Machine-learning estimates, not calculations

crystal	functional	remark	interfacial work of separation [J/m^2]
cubic V3Sn(100)/perovskite PrScO3(001) junction	ML-estimated r²SCAN+rVV10	this method failed a lab check: work of separation	1.95
orthorhombic Ca2Ga2O5(010)/cubic CsPbBr3(110) junction	ML-estimated r²SCAN+rVV10	-	0.77
tetragonal Cu2CdSiTe4(001)/tetragonal TlSe(211) junction	ML-estimated r²SCAN+rVV10	-	0.47
La(111) on NiSi2(111) (fluorite structure)	ML-estimated r²SCAN+rVV10	this method has passed no lab check, and failed one on pairs that react	2.79
loellingite FeAs2(001)/rhombohedral B6P(0001) junction	ML-estimated r²SCAN+rVV10	-	3.29
hexagonal Zr(0001)/cubic Ca(110) junction	ML-estimated r²SCAN+rVV10	-	1.7
Be(0001) on top of Ta3N5(011)	ML-estimated r²SCAN+rVV10	this method failed its lab check	1.32
hexagonal Mg(0001)/rhombohedral RbDyS2(0001) junction	ML-estimated r²SCAN+rVV10	this method failed a lab check: work of separation	0.19
TiSi2(001) (Cmcm)/tetragonal CdGeAs2(110) junction	ML-estimated r²SCAN+rVV10	this method failed a lab check: work of separation	1.41
oP10-CrB4(100)/rhombohedral MgPdF6(01-12) junction	ML-estimated r²SCAN+rVV10	this method failed a lab check: work of separation	4.51
bcc Na(110)/orthorhombic TiSi(210) junction	ML-estimated r²SCAN+rVV10	-	1.08
P63/mmc BN(0001) on R-3m RbLaO2(10-14)	ML-estimated r²SCAN+rVV10	-	0.36
fcc Au(100)/NaCl-type NaH(100) junction	ML-estimated r²SCAN+rVV10	this method failed a lab check: work of separation	1.25
P-3m1 Hf2N2S(0001) on Fm-3m BaS(100)	ML-estimated r²SCAN+rVV10	-	0.76
tetragonal PdHg(101)/tetragonal SrCu2O2(101) junction	ML-estimated r²SCAN+rVV10	this method failed a lab check: work of separation	1.02
rock-salt KH(110)/orthorhombic GeSe(001) junction	ML-estimated r²SCAN+rVV10	-	0.82
B2 TiTc(111)/cubic ThN(100) junction	ML-estimated r²SCAN+rVV10	-	3.41
rhombohedral NaInSe2(10-11)/tetragonal LaCuOS(001) junction	ML-estimated r²SCAN+rVV10	-	0.96
hexagonal Cd(10-10)/half-Heusler YNiSb(110) junction	ML-estimated r²SCAN+rVV10	this method failed a lab check: work of separation	1.61
P6/mmm LaCu2(0001) on Fm-3m GeTe(111)	ML-estimated r²SCAN+rVV10	this method failed a lab check: work of separation	1.63
orthorhombic LaYO3(100)/rhombohedral CuRhO2(11-20) junction	ML-estimated r²SCAN+rVV10	-	1.78
cubic ZrRh3(110)/perovskite GdGaO3(100) junction	ML-estimated r²SCAN+rVV10	this method failed a lab check: work of separation	2.4
R-3m Sb(01-15) on I4/mmm Ba2ZrO4(001)	ML-estimated r²SCAN+rVV10	this method failed a lab check: work of separation	0.44
α-W(110)/rhombohedral Bi(0001) junction	ML-estimated r²SCAN+rVV10	-	1.5
hexagonal Tb(0001)/cubic RbBr(100) junction	ML-estimated r²SCAN+rVV10	this method failed a lab check: work of separation	0.31
hexagonal Pt2Ge(10-10)/monoclinic InTaO4(11-1) junction	ML-estimated r²SCAN+rVV10	this method failed a lab check: work of separation	1.4
P6/mmm SrPd5(11-21) on P63/mmc Zn(0001)	ML-estimated r²SCAN+rVV10	-	2.87
orthorhombic IrGe(011)/cubic TiW(100) [bcc (100)] junction	ML-estimated r²SCAN+rVV10	-	4.1
chalcopyrite CaGeN2(001)/orthorhombic Bi2GeO5(100) junction	ML-estimated r²SCAN+rVV10	-	2.84
Ta(110) on top of HfSi(111)	ML-estimated r²SCAN+rVV10	this method has passed no lab check, and failed one on pairs that react	3.74
hexagonal Nb5N6(0001)/tetragonal CoGa3(111) junction	ML-estimated r²SCAN+rVV10	-	2.46
Fm-3m Co2MnGe(111) on Pnma BaCl2(100)	ML-estimated r²SCAN+rVV10	this method failed a lab check: work of separation	0.84